Crystal; Symmetry; System; Theory; Mean lattice thermal conductivity with one isotope of each element at 300 K by the Boltzmann equation in r2SCAN [W/(m K)]
SnTe2; P1, triclinic; temperature: 300; ML-r²SCAN+rVV10; 0.51
RuSi; P213, cubic; -; ML-r²SCAN+rVV10; 18.4